a-Ge0.37In0.34Si0.29O1.83 / ML-r2SCAN+rVV10 (remark: a learned potential made the glass) / mass density (ρ) 4.48 g/cm^3
Y3V4O12 (space group P21), (100) surface / ML-r2SCAN / WF 3.72 eV
BiGaO3/Ca0.5Sr0.5TiO3 heterojunction grown on CaHf0.25Sn0.75O3(001) / an ML model of a dielectric-dependent hybrid + SOC (remark: this method failed a lab check) / band offset CBM(Ca0.5Sr0.5TiO3) − CBM(BiGaO3) -0.30 eV
cubic InP (110)/orthorhombic PbCl2 (101) stack, coincidence cell 3 / ML-r2SCAN+rVV10 (remark: this method failed a lab check) / work of separation per unit area 0.53 J/m²